Estimated by a model fitted to DFT

{"compound": "R-3m B6P(10-11) on I-42m Cu2HgSiTe4(110)", "method": "ML-estimated r2SCAN+rVV10", "work of separation [J m⁻²]": 1.2}
{"compound": "dimolybdenum carbide (010) [Pbcn] on a barium bromide (100) [Pnma] substrate", "method": "ML-estimated r2SCAN+rVV10", "remark": "this method failed a lab check: work of separation", "work of separation [J m⁻²]": 1.34}
{"compound": "tantalum nitride (10-10) [P-6m2] on a Ba2NF (0001) [R-3m] substrate", "method": "ML-estimated r2SCAN+rVV10", "remark": "this method failed a lab check: work of separation", "work of separation [J m⁻²]": 0.98}
{"compound": "sodium (110) [Im-3m] on a cesium lead fluoride (110) [Pm-3m] substrate", "method": "ML-estimated r2SCAN+rVV10", "remark": "this method failed a lab check: work of separation", "work of separation [J m⁻²]": 0.42}
{"compound": "P63/mmc MnAs(10-10) on Fm-3m TiN(100)", "method": "ML-estimated r2SCAN+rVV10", "work of separation [J m⁻²]": 0.9}
{"compound": "bismuth oxychloride (001) [P4/nmm] on a strontium stannate (010) [Pnma] substrate", "method": "ML-estimated r2SCAN+rVV10", "work of separation [J m⁻²]": 0.57}
{"compound": "Pm-3m VIr3(111) on R-3 ZnPtF6(01-12)", "method": "ML-estimated r2SCAN+rVV10", "remark": "this method failed a lab check: work of separation", "work of separation [J m⁻²]": 1.28}
{"compound": "lanthanum indate (100) [Pnma] on a cobalt aluminate (110) [Fd-3m] substrate", "method": "ML-estimated r2SCAN+rVV10", "work of separation [J m⁻²]": 3.02}
{"compound": "Pm-3m NdCd(110) on Pm-3m TmIn3(110)", "method": "ML-estimated r2SCAN+rVV10", "work of separation [J m⁻²]": 1.94}
{"compound": "Ta5B6 (010) [Cmmm] on a dizirconium silicide (001) [I4/mcm] substrate", "method": "ML-estimated r2SCAN+rVV10", "work of separation [J m⁻²]": 4.71}
{"compound": "sodium tetrafluoroaluminate (010) [Cmcm] on a CaGeN2 (110) [I-42d] substrate", "method": "ML-estimated r2SCAN+rVV10", "work of separation [J m⁻²]": 0.65}
{"compound": "Ti3O (0001) [P-31c] on a LuIr2 (111) [Fd-3m] substrate", "method": "ML-estimated r2SCAN+rVV10", "work of separation [J m⁻²]": 6.2}
{"compound": "cesium auride (110) [Pm-3m] on a hafnium oxide (001) [Pbca] substrate", "method": "ML-estimated r2SCAN+rVV10", "work of separation [J m⁻²]": 0.67}
{"compound": "tantalum carbide (100) [Fm-3m] on a BaPd (111) [Cmcm] substrate", "method": "ML-estimated r2SCAN+rVV10", "work of separation [J m⁻²]": 1.44}
{"compound": "calcium (100) [Fm-3m] on a BaMoO3 (100) [Pm-3m] substrate", "method": "ML-estimated r2SCAN+rVV10", "work of separation [J m⁻²]": 2.9}
{"compound": "Ag(001) on LiAlO2(100) (γ-LiAlO2 structure)", "method": "ML-estimated r2SCAN+rVV10", "remark": "this method failed a lab check: a work of adhesion's change between two substrates", "work of separation [J m⁻²]": 0.5}
{"compound": "gallium phosphate (0001) [P3121] on a BaAgSb (0001) [P63/mmc] substrate", "method": "ML-estimated r2SCAN+rVV10", "work of separation [J m⁻²]": 2.16}
{"compound": "ScPd3 (100) [Pm-3m] on a strontium stannate (010) [Pnma] substrate", "method": "ML-estimated r2SCAN+rVV10", "remark": "this method failed a lab check: work of separation", "work of separation [J m⁻²]": 3.27}
{"compound": "cesium fluoride (100) [Fm-3m] on a CZTSe (100) [I-4] substrate", "method": "ML-estimated r2SCAN+rVV10", "work of separation [J m⁻²]": 0.24}
{"compound": "tin disulfide (0001) [P-3m1] on a Mg3Nb6O11 (10-10) [P-3m1] substrate", "method": "ML-estimated r2SCAN+rVV10", "work of separation [J m⁻²]": 1.15}
{"compound": "P63/mmc NiSb(0001) on I41md TaAs(103)", "method": "ML-estimated r2SCAN+rVV10", "work of separation [J m⁻²]": 2.86}
{"compound": "yttrium hexaboride (110) [Pm-3m] on a silver subfluoride (10-10) [P-3m1] substrate", "method": "ML-estimated r2SCAN+rVV10", "work of separation [J m⁻²]": 2.86}
{"compound": "copper (100) [Fm-3m] on a silver iodide (110) [F-43m] substrate", "method": "ML-estimated r2SCAN+rVV10", "remark": "this method failed a lab check: work of separation", "work of separation [J m⁻²]": 1.14}
{"compound": "I41/a SrAu2O4(112) on Pa-3 MgSe2(110)", "method": "ML-estimated r2SCAN+rVV10", "work of separation [J m⁻²]": 1.93}
{"compound": "Mo3Te4 (10-11) [R-3] on an Ir4Si5 (001) [P21/m] substrate", "method": "ML-estimated r2SCAN+rVV10", "work of separation [J m⁻²]": 1.13}
{"compound": "titanium monoselenide (10-10) [P63/mmc] on a Co2FeAl (110) [Fm-3m] substrate", "method": "ML-estimated r2SCAN+rVV10", "work of separation [J m⁻²]": 2.28}
{"compound": "tantalum diarsenide (20-1) [C2/m] on a PdHg (110) [P4/mmm] substrate", "method": "ML-estimated r2SCAN+rVV10", "work of separation [J m⁻²]": 1.77}
{"compound": "arsenic trisulfide (010) [P21/c] on a neodymium oxychloride (001) [P4/nmm] substrate", "method": "ML-estimated r2SCAN+rVV10", "work of separation [J m⁻²]": 0.24}
{"compound": "Pd7Se4 (110) [P21212] on a PtSn (10-10) [P63/mmc] substrate", "method": "ML-estimated r2SCAN+rVV10", "work of separation [J m⁻²]": 2}
{"compound": "zirconium silicate (100) (zircon type) with a zirconium (0001) overlayer", "method": "ML-estimated r2SCAN+rVV10", "remark": "this method failed a lab check: a work of adhesion's change between two substrates", "work of separation [J m⁻²]": 1.86}
{"compound": "rubidium azide (001) [I4/mcm] on a strontium titanate (100) [Pm-3m] substrate", "method": "ML-estimated r2SCAN+rVV10", "work of separation [J m⁻²]": 0.6}
{"compound": "ZrGeTe4 (010) [Cmc21] on a zinc selenide (110) [F-43m] substrate", "method": "ML-estimated r2SCAN+rVV10", "work of separation [J m⁻²]": 0.28}